Properties predicted by machine learning for materials that may not exist (not simulated directly)

[ML-r2SCAN+rVV10 with HSE06 band edges] ZnGeN2(010)/GdScO3(001) heterojunction (remark: 4f levels left out): VBO (film relative to the substrate) = 1.1 eV
[ML-r2SCAN+rVV10 with HSE06 band edges] SeO2(100)/Fe2O3(0001) heterojunction: VBO (film relative to the substrate) = -3.1 eV
[ML-r2SCAN+rVV10 with HSE06 band edges] AlPO4(0001)/rhombohedral MoS2(0001) heterojunction: VBO (film relative to the substrate) = -2.8 eV
[ML-r2SCAN+rVV10 with HSE06 band edges] Al4CO4(110)/BaTe3(101) heterojunction: VBO (film relative to the substrate) = -1.7 eV
[ML-r2SCAN+rVV10 with HSE06 band edges] I4/mmm Sm2O2Te(102) on Fd-3m MgAl2O4(110), fit 2 (remark: 4f levels left out): VBO (film relative to the substrate) = 3.5 eV
[ML-r2SCAN+rVV10 with HSE06 band edges] GeSe(100)/cubic CuI(111)A heterojunction: VBO (film relative to the substrate) = -0.2 eV
[ML-r2SCAN+rVV10 with HSE06 band edges] LaSF(001)/ZnAs2(100) heterojunction: VBO (film relative to the substrate) = -2.3 eV
[ML-r2SCAN+rVV10 with HSE06 band edges] GeSb2Te4(0001)/HfSiO4(101) heterojunction: VBO (film relative to the substrate) = 2.3 eV
[ML-r2SCAN+rVV10 with HSE06 band edges] Fddd Sc2Se3(001) on Fm-3m PtTe(110): VBO (film relative to the substrate) = -0.2 eV
[ML-r2SCAN+rVV10 with HSE06 band edges] ZnO(10-10)/CuInSe2(110) heterojunction: VBO (film relative to the substrate) = -1.7 eV
[ML-r2SCAN+rVV10 with HSE06 band edges] KZnF3(110)/Ba3As2O8(01-12) heterojunction, fit 2: VBO (film relative to the substrate) = -1.2 eV
[ML-r2SCAN+rVV10 with HSE06 band edges] CaMoO4(001)/SrHfO3(010) heterojunction: VBO (film relative to the substrate) = -1.4 eV
[ML-r2SCAN+rVV10 with HSE06 band edges] Fe2O3(10-11)/WSe2(0001) heterojunction: VBO (film relative to the substrate) = -2.0 eV
[ML-r2SCAN+rVV10 with HSE06 band edges] PbSe(100)/KH(110) heterojunction, fit 3: VBO (film relative to the substrate) = 2.2 eV
[ML-r2SCAN+rVV10 with HSE06 band edges] I4/mmm CaO2(001) on I-42d ZnGeAs2(101): VBO (film relative to the substrate) = -1.6 eV
[ML-r2SCAN+rVV10 with HSE06 band edges] InGaP2(112) [zincblende (110)]/ZnSiO3(110) heterojunction: VBO (film relative to the substrate) = 2.9 eV
[ML-r2SCAN+rVV10 with HSE06 band edges] MgO(100)/Cu2CdSiS4(010) heterojunction: VBO (film relative to the substrate) = -0.5 eV
[ML-r2SCAN+rVV10 with HSE06 band edges] ZnSnP2(110)/Ca2AsI(10-14) heterojunction: VBO (film relative to the substrate) = 0.0 eV
[ML-r2SCAN+rVV10 with HSE06 band edges] trigonal SiO2(10-10)/MgTe2(110) heterojunction: VBO (film relative to the substrate) = -3.9 eV
[ML-r2SCAN+rVV10 with HSE06 band edges] BaTe2(112)/Bi2MgO6(100) heterojunction: VBO (film relative to the substrate) = 1.9 eV
[ML-r2SCAN+rVV10 with HSE06 band edges] hexagonal MoTe2(0001)/Ba2ZnAs2(110) heterojunction: VBO (film relative to the substrate) = -0.8 eV
[ML-r2SCAN+rVV10 with HSE06 band edges] C2/c GdNbO4(110) on I4/mmm Ca4As2O(001) (remark: 4f levels left out): VBO (film relative to the substrate) = -3.8 eV
[ML-r2SCAN+rVV10 with HSE06 band edges] Ba2In2O5(100)/KF(100) heterojunction: VBO (film relative to the substrate) = 4.5 eV
[ML-r2SCAN+rVV10 with HSE06 band edges] CdZnTe2(100) [zincblende (110)]/BiScO3(010) heterojunction: VBO (film relative to the substrate) = 2.1 eV